Estimated by a model fitted to DFT

[ML-hybrid DFT (HSE06)] baddeleyite-type hafnium dioxide, silver–titanium defect pair (AgHf–TiHf) (remark: shallow levels aren't counted): transition level above valence band (-1/-2) = 1.74 eV